Neither calculated nor measured, every value below is a machine-learned model's estimate of what the named method would find. Some random noise has been added.

If you need the bulk-to-interface segregation energy for an extra Au atom between lattice sites at the junction of Ti3Rh5 (relaxed from COD 1523696) and Si(110) (remark: an idealized interface), estimated r²SCAN gives -2.79 eV.
The estimated r²SCAN functional places the best-site segregation energy for the Sc_i defect placed at the Zr-on-Si(111) interface (remark: an idealized interface) at -2.1 eV.
As for the Te-on-Si substitution in the interfacial region of Li/Si(111) (remark: an idealized interface), the interface segregation energy (lowest-energy interface site minus semiconductor bulk site) with estimated r²SCAN comes out at -3.03 eV.
The minimum segregation energy (interface minus semiconductor interior, at the most favourable site) obtained with estimated r²SCAN for BaSi on Si(100) with Zn substituting for Si at the interface (remark: an idealized interface) is -2.0 eV.
Estimated bulk-to-interface segregation energy for the YPt2/Si(100) interface with the Au interstitial (remark: an idealized interface) (estimated r²SCAN): -2.8 eV.
Applied to an extra Al atom between lattice sites where VIr meets Si(111) (remark: an idealized interface), estimated r²SCAN gives the segregation energy (energy change on moving the dopant from inside the semiconductor to its most stable interface site) as -2.2 eV.
The estimated r²SCAN segregation energy (dopant energy at the best interface site minus that inside the semiconductor) for vanadium at an interstitial site at the SiGe(100) face beneath a layer of Rh2Ge (Co2Si type) (remark: an idealized interface) is -1.84 eV.
The value we adopt for the estimated r²SCAN dopant segregation energy (best interface site relative to the semiconductor interior, negative if the interface is preferred) of Zn at a site normally held by Si sitting between the SrO film and the SiGe(100) surface (remark: an idealized interface; a learned potential made the glass) is -0.59 eV.
